Machine-learning estimates, not calculations

compound  symmetry  case  method  remark  result
InGaZnO₄  P2/m, no. 10  lanthanum-tungsten pair (La_Zn–W_Zn), alloy in an ordered configuration  estimated DFT-HSE06  shallow levels aren't counted  Ec − ε(+2/+1) 0.12 eV
Ge  -  sulfur-oxygen pair (S_Ge–Oᵢ)  ML-estimated DFT-HSE06  shallow levels aren't counted  Ec − ε(+1/0) 0.45 eV
β-Ga₂O₃  -  silicon-nickel pair (Si_Ga–Niᵢ)  surrogate DFT-HSE06  shallow levels aren't counted  Ec − ε(+2/+1) 1.35 eV
α-Al2O3  R-3c  F on O's site next to Fe on Al's site  ML-estimated DFT-HSE06  shallow levels aren't counted  Ec − ε(+2/+1) 7.48 eV
monoclinic HfO₂  P2₁/c, no. 14  scandium-tantalum pair (Sc_Hf–Ta_Hf)  surrogate DFT-HSE06  shallow levels aren't counted  Ec − ε(−1/−2) 0.3 eV
sinoite (Si₂N₂O)  -  barium-carbon pair (Ba_Si–C_N)  ML-estimated DFT-HSE06  shallow levels aren't counted  Ec − ε(+1/0) 5.38 eV
2H-MoS₂  P6₃/mmc, no. 194  vacancy-manganese pair (Vac_Mo–Mnᵢ)  surrogate DFT-HSE06  shallow levels aren't counted  Ec − ε(+1/0) 1.37 eV
zinc-blende InP  F-43m  Nb on In's site next to Zn on In's site  surrogate DFT-HSE06  shallow levels aren't counted  Ec − ε(+1/0) 0.31 eV
ZrSiO4  I41/amd  Sr on Zr's site next to a vacancy of Zr  ML-estimated DFT-HSE06  shallow levels aren't counted  Ec − ε(−2/−4) 4.26 eV
AlN  -  aluminum vacancy defect neighboring an interstitial vanadium atom  ML-predicted DFT-HSE06  shallow levels aren't counted  Ec − ε(+2/+1) 3.93 eV
ordered Hf₀.₅Zr₀.₅O₂  Pc, no. 7  tungsten-lithium pair (W_Hf–Liᵢ), alloy in an ordered configuration  ML-predicted DFT-HSE06  shallow levels aren't counted  Ec − ε(0/−1) 0.9 eV
GaAs  -  carbon-nickel pair (C_As–Niᵢ)  ML-predicted DFT-HSE06  shallow levels aren't counted  Ec − ε(0/−1) 0.82 eV